Rough figures, taken from calculations and perturbed at random

Compound  Symmetry  Case  Functional  Remark  E_bind (positive = bound) for Fermi level at the host's own trapped hole's level [eV]
monoclinic HfO2  P2_1/c  defect pair of hafnium-site niobium and hafnium-site lanthanum  approximate HSE06 hybrid DFT  the host may rearrange around La_Hf(+2)  0.01